Machine-learning estimates, not calculations

| formula | symmetry | case | method | remark | result |
|---|---|---|---|---|---|
| wurtzite AlN | - | one Cl atom in place of a host N atom adjacent to one Ca atom in place of a host Al atom | estimated HSE06 | - | binding energy of the pair in charge state +1 1.46 eV |
| HfO2 | Pca21 | nearest-neighbour pair of the Al_Hf substitutional defect and the Ni interstitial | surrogate HSE06 | shallow levels aren't counted | position of the +3/+2 level above the VBM 1.1 eV |
| 4H-SiC | - | P on C's site next to a vacancy of C | ML-estimated HSE06 | shallow levels aren't counted | transition level above valence band (0/-1) 2.23 eV |
| hafnon, HfSiO4 | - | Mn at an interstitial site and Re occupying one Si site on neighbouring sites | estimated HSE06 | shallow levels aren't counted | (+2/+1) level measured from the valence band maximum 3.54 eV |
| θ-Al2O3 | - | complex of substitutional Cu on the Al site and Si on the O sublattice at nearest-neighbour separation | surrogate HSE06 | - | binding energy (positive if they attract) (Fermi level at the conduction band's bottom) -0.81 eV |
| zinc-blende ZnSe | - | Te on Se's site next to a vacancy of Se | estimated HSE06 | - | binding energy (positive if they attract) (between neutral defects) 0.35 eV |
| tetragonal ZrO2 | - | +4 state of Ru_int | ML-predicted r2SCAN | - | rate-limiting migration barrier 2.69 eV |
| α-GaN | - | Hf at a site normally held by Ga with the N monovacancy as its nearest neighbour | ML-HSE06 | shallow levels aren't counted | transition level above valence band (+1/0) 2.41 eV |
| bixbyite In2O3 | - | S on O's site next to Si on In's site | ML-predicted HSE06 | shallow levels aren't counted | +3/+1 thermodynamic level (from VBM) 1.5 eV |
| β-Si3N4 | - | In-on-Si substitution adjacent to Na at a site normally held by Si | estimated HSE06 | shallow levels aren't counted | -1/-2 level relative to the VBM 1.45 eV |
| rock-salt MgO | - | interstitial Na, q = +1 | ML-r2SCAN | - | migration energy 1.02 eV |
| orthorhombic Si2N2O | - | P_Si-Te_N pair | ML-predicted HSE06 | shallow levels aren't counted | ε(+2/0) referenced to the valence band edge 3.11 eV |
| Ga2O3 | - | -2 state of Ta substituting Ga and migrating via a Ga vacancy, β-phase | ML-HSE06 | - | kinetic barrier to long-range diffusion 2.59 eV |
| zinc-blende ZnTe | - | Zr occupying one Zn site paired with an extra H atom between lattice sites at nearest-neighbour distance | ML-HSE06 | shallow levels aren't counted | charge transition level (+3/+1) below the conduction band minimum 1.95 eV |
| rhombohedral YOF | - | interstitial W atoms with charge +2 | ML-predicted r2SCAN | - | migration enthalpy 1.69 eV |
| h-BN | P63/mmc | As_N-C_N complex | ML-estimated HSE06 | - | binding energy evaluated at the valence band's top 1.17 eV |